Task: estimate the ML-r2SCAN+rVV10 result for amorphous Sb41Se55Te4 (remark: a learned potential made the glass).
Answer: energy of formation -0.17 eV per atom

Task: estimate the ML-HSE result for the (102) BaF<sub>2</sub> surface [P4<sub>2</sub>/mnm, No. 136] (from the bulk band edges).
Answer: VBM depth below vacuum 8.51 eV